Properties predicted by machine learning for materials that may not exist (not simulated directly):

When a BaSiPO4N(01-12) slab [P3_221] is calculated with ML-r2SCAN+rVV10, the surface energy is 1.07 J/m².
When amorphous Zr54Hf28Si18 oxide is calculated with ML-r2SCAN+rVV10 (remark: a learned potential made the glass), the Young's modulus E is 126 GPa.
When V_Se⁰ in K2GeSe3 [Imm2] (Se-rich conditions) is calculated with ML-r²SCAN, the defect formation energy is 1.13 eV.
When an OsSe2Br12(101) slab [P-1] is calculated with ML-r2SCAN+rVV10, the surface energy is 0.15 J/m².
We ran ML-r²SCAN on a CuIr2Mg3(100) slab [Cmmm] and found that its WF is 4.20 eV.
When MoTeSe [P6_3mc] is calculated with ML-r2SCAN and r2SCAN+rVV10, the optical permittivity ε_opt is 14.5.
When amorphous Al50Ca41Si9 oxide is calculated with ML-r2SCAN+rVV10 (remark: a learned potential made the glass), the material density is 2.90 g cm⁻³.
When a C5H12N2O(100) slab [P2_1/c] is calculated with ML-r2SCAN+rVV10, the IP is 4.94 eV.
When PbZr0.25Ti0.75O3/BiGaO3 on GdScO3(001) is calculated with an ML model of a dielectric-dependent hybrid + spin-orbit coupling (remark: this method failed a lab check), the conduction band step from the first layer to the second layer is 0.62 eV.
When the (001) surface of SrSn4Te5 [I4] is calculated with ML-r2SCAN+rVV10, the IP is 4.56 eV.
We ran ML-r²SCAN on crystalline V3Pt on amorphous HfO2 (remark: a learned potential made the glass) and found that its unrelaxed work of separation is 3.53 J/m².
We ran ML-r²SCAN on GaBAs2 [I-42d] (temperature: 300) and found that its isotope-pure κph at T = 300 K, averaged over directions (BTE, r2SCAN) is 52 W m⁻¹ K⁻¹.
When the Al0.4375Ga0.5625As0.75P0.25/In0.6875Al0.3125As0.6875P0.3125 interface, pseudomorphic on InP(001) is calculated with ML-HSE06 + spin-orbit coupling (remark: this method failed a lab check), the valence band step from the second layer to the first layer is 0.16 eV.
When Li7B18Cl [Amm2] is calculated with ML-r²SCAN, the estimated bandgap energy is 0.21 eV.
We ran ML-HSE06 + spin-orbit coupling on In0.3125Al0.6875As0.5P0.5/In0.125Ga0.875As0.25P0.75 on GaAs(001) (remark: this method failed a lab check) and found that its conduction band step from the first layer to the second layer is 0.08 eV.
When AlCa4SbSe2O6 [Pmmn] is calculated with ML-r²SCAN, the optical permittivity ε_opt is 4.38.
We ran ML-HSE on amorphous Si–Ti–O–N (32.1 at.% Si, 3.6 at.% Ti, 50.2 at.% O and 14.1 at.% N) (remark: a learned potential made the glass) and found that its estimated band gap including tail states is 3.35 eV.
We ran ML-r2SCAN+rVV10 on BBi [P4/nmm] and found that its direction-averaged coefficient of linear thermal expansion (CLTE) at 300 K is 12.9 ×10⁻⁶ K⁻¹.
We ran ML-r2SCAN+rVV10 with HSE06 band edges on P4/nmm LaOF (101) on top of I-42d CuAlS2 (101), coincidence cell 2 and found that its valence band step from the substrate to the film is -1.97 eV.
We ran ML-r2SCAN+rVV10 on B-terminated TiB2 (0001) with a Bi (0001) overlayer (remark: this method failed a lab check) and found that its work of interfacial separation per unit area is 1.45 J/m².
When H on Si's site in SiC [P63mc] is calculated with an ML model of the study of a defect (r2SCAN, against HSE06's band edges) (remark: further charges may be stable), the defect formation energy at mid-gap under the most favorable growth conditions is 4.68 eV.
When Al3Ga3Mg2 [Pmmm] is calculated with ML-r²SCAN, the shear elastic modulus is 24.8 GPa.
When Y2OS2 [Cmc2_1] is calculated with ML-HSE, the estimated bandgap energy is 3.29 eV.
When ML InSe contacted by Zn (10-10) is calculated with ML-r2SCAN+rVV10, the unrelaxed work of separation W_sep is 0.33 J/m².
When Pnma MoO3 (100) on top of I4/mmm Bi2O2Te (103) is calculated with ML-r2SCAN+rVV10 with HSE06 band edges, the valence band step from the substrate to the film is -2.85 eV.
We ran ML-r²SCAN on a Ga3Co8Mn4Sc(210) slab [Pm-3m] and found that its surface energy is 2.15 J/m².
We ran ML-HSE06 + spin-orbit coupling on the Zn0.8125Mg0.1875Te/Al0.25Ga0.75Sb interface, pseudomorphic on InAs(110) (remark: this method failed a lab check) and found that its valence band step from the second layer to the first layer is -0.84 eV.
When S_F in BaCa2C2O6F2 [Cmcm] is calculated with ML-r2SCAN with HSE06 band edges (remark: further charges may be stable), the (1+/0) thermodynamic transition level above the valence band edge is 2.41 eV.
When Bi2AuAs [R-3m] is calculated with ML-r2SCAN+rVV10, the formation energy per atom is 0.06 eV/atom.
We ran ML-HSE on Al2CaCl8 [I4_1/acd] and found that its estimated bandgap energy is 6.82 eV.
When ZnIn2Nb2Ti2 [I4mm] is calculated with ML-DFT-LDA, the bulk modulus B is 134 GPa.
We ran ML-r2SCAN+rVV10 on ML GaS contacted by Bi (0001) and found that its unrelaxed work of separation W_sep is 0.21 J/m².